Estimates, from a fitted model

Columns: ML-estimated band gap [electron-volts]; ML-estimated Debye temperature [kelvins]; ML-estimated melting point [kelvin]; ML-estimated isotropic shear modulus [GPa]
BiOCl<sub>0.2</sub>Br<sub>0.8</sub>: 2.8, 170, 894, 23.9
Sn<sub>0.9</sub>Zr<sub>0.1</sub>O<sub>2</sub>: 4.1, 550, 2062, 99
Zn<sub>3</sub>Gd<sub>4</sub>O<sub>9</sub>: 4.3, 380, 1977, 57
Sb2Te2.82S0.18: 0.35, 170, 823, 18.0
CuC<sub>7</sub>N<sub>4</sub>: 3.6, 250, 638, 7.3
CsCdSbSe₃ (P2₁/c, No. 14): 1.9, 140, 893, 9.7
Ba<sub>3</sub>InAs<sub>2.94</sub>N<sub>0.06</sub>: 0.73, 190, 1408, 20.8
NaInTe<sub>0.1</sub>Se<sub>1.9</sub> (#166): 2.5, 220, 1117, 21.6
NiCr<sub>1.94</sub>As<sub>0.06</sub>O<sub>4</sub>: 2.8, 510, 2080, 62
LiAg3SnO4: 2.0, 240, 1118, 22.5
Ba0.4Sr1.6RuO4: 0.55, 410, 1834, 61
KSmGeO<sub>4</sub>: 5.2, 370, 1713, 36.3
H<sub>5</sub>PbC<sub>2</sub>SeN<sub>6</sub>Br: 2.8, 210, 555, 9.0
CsMg0.09W1.91O6 (Fd-3m): 3.0, 310, 1454, 53
CuCr(SeO3)2: 2.8, 330, 1008, 28.2
CsTmTe<sub>4</sub> (#125): 1.0, 160, 1238, 15.6
KV<sub>4</sub>Li<sub>11</sub>O<sub>16</sub>: 3.8, 520, 1204, 30.3
Na<sub>2</sub>CdSi<sub>2</sub>S<sub>6</sub>: 3.3, 250, 997, 13.5
Cu<sub>2</sub>ZnSn<sub>0.2</sub>Ge<sub>0.8</sub>S<sub>4</sub>: 2.0, 340, 1287, 33.5
Mg<sub>0.42</sub>Zn<sub>0.58</sub>O (#186): 4.2, 500, 2170, 49.4
K<sub>0.82</sub>In<sub>0.8</sub>Si<sub>0.18</sub>S<sub>2</sub> (#140): 3.0, 210, 1052, 12.6
KSrFeF6 (P212121): 3.9, 310, 1013, 18.0
Ba<sub>2</sub>SiTe<sub>2</sub>S<sub>0.1</sub>Se<sub>1.9</sub>: 2.0, 170, 1357, 14.4
Pb0.7Sn0.3S: 0.77, 200, 1116, 26.2